Surrogate-model predictions for known or invented materials (not simulated directly):

With ML-r²SCAN, we obtain for amorphous germanium-arsenic-phosphorus-selenium (41 at.% Ge, 25 at.% As, 11 at.% P and 23 at.% Se) (remark: a learned potential made the glass) a static relative permittivity of 20.1.